Rough figures, taken from calculations and perturbed at random.

With the approximate HSE06 + spin-orbit coupling functional, the conduction band offset ΔEc (positive if lower in the first layer) for the Al0.875Ga0.125As0.4375P0.5625/gallium arsenide heterojunction grown on GaAs(001) works out to 0.30 eV.
[approximate dielectric-dependent hybrid + spin-orbit coupling] The conduction band offset ΔEc (positive if lower in the first layer) for BiYO3/BaSnO3 on BaSnO3(001) (remark: this method failed a lab check: barrier for electrons) is -1.86 eV.
Within approximate HSE06 + spin-orbit coupling, the conduction band offset ΔEc (positive if lower in the first layer) for the Ga0.8125In0.1875N/Al0.8125In0.1875N heterojunction grown on GaN(0001) comes to 0.70 eV.
Modelling Hg0.4375Mg0.5625S0.75Te0.25/MgSe0.9375Te0.0625 on InP(001) with approximate HSE06 + spin-orbit coupling, one finds that the conduction band offset ΔEc (positive if lower in the first layer) is 1.17 eV.
If approximate dielectric-dependent hybrid + spin-orbit coupling is used for SrHfO3/LaScO3 on SrHfO3(001) (remark: this method failed a lab check: barrier for electrons), the resulting conduction band offset ΔEc (positive if lower in the first layer) is about 0.14 eV.
Modelling the β-Al0.75In0.5Ga0.75O3/β-Ga1.75Al0.25O3 heterojunction grown on β-Al0.25Ga1.75O3(001) with approximate dielectric-dependent hybrid + spin-orbit coupling, one finds that the conduction band offset ΔEc (positive if lower in the first layer) is about -0.1 eV.
In approximate HSE06 + spin-orbit coupling, the conduction band offset ΔEc (positive if lower in the first layer) associated with MgS0.75Te0.25/MgSe on ZnSe0.0625Te0.9375(001) is about -0.1 eV.
For the β-Ga1.5Al0.5O3/β-Al1.5In0.25Ga0.25O3 heterojunction grown on β-Al0.5Ga1.5O3(001), we find the approximate dielectric-dependent hybrid + spin-orbit coupling conduction band offset ΔEc (positive if lower in the first layer) to be 0.7 eV.
We report the approximate HSE06 + spin-orbit coupling conduction band offset ΔEc (positive if lower in the first layer) for the In0.625Ga0.375P0.75Sb0.25/In0.5Al0.5P0.5Sb0.5 heterojunction grown on InAs0.1875P0.8125(001) as 0.58 eV.
For the GaSb0.4375As0.5625/AlSb0.25As0.75 heterojunction grown on InP(001), the conduction band offset ΔEc (positive if lower in the first layer) at the approximate HSE06 + spin-orbit coupling level of theory is about 0.2 eV.
For the conduction band offset ΔEc (positive if lower in the first layer) of the gallium arsenide/AlSb0.1875As0.8125 heterojunction grown on AlP0.5625Sb0.4375(001), approximate HSE06 + spin-orbit coupling yields -0.2 eV.
With approximate HSE06 + spin-orbit coupling, the conduction band offset ΔEc (positive if lower in the first layer) for the Mg0.625Hg0.375Te/Cd0.75Zn0.25Te heterojunction grown on Zn0.25Cd0.75Te(001) is about 0.17 eV.
Note on the potassium tantalate/Pb0.5Sr0.5HfO3 heterojunction grown on Sr0.5Pb0.5HfO3(001) (remark: this method failed a lab check: barrier for electrons): conduction band offset ΔEc (positive if lower in the first layer) with approximate dielectric-dependent hybrid + spin-orbit coupling is 1.6 eV.
In approximate HSE06 + spin-orbit coupling, the conduction band offset ΔEc (positive if lower in the first layer) associated with the Cd0.6875Mg0.3125S0.75Se0.25/magnesium selenide heterojunction grown on InP(001) is about 0.84 eV.
This section concerns the Ge0.9375Si0.0625/Sn0.125Si0.875 heterojunction grown on Ge(001), whose conduction band offset ΔEc (positive if lower in the first layer) in approximate HSE06 + spin-orbit coupling is -0.4 eV.
Our approximate HSE06 + spin-orbit coupling estimate of the conduction band offset ΔEc (positive if lower in the first layer) for Si0.59375Ge0.40625/Si0.65625Ge0.21875Sn0.125 on Si(001) is about 0.03 eV.
For Hg0.375Mg0.625Se/Hg0.5Mg0.5Se on GaSb(001), the conduction band offset ΔEc (positive if lower in the first layer) expected from approximate HSE06 + spin-orbit coupling is about -0.25 eV.
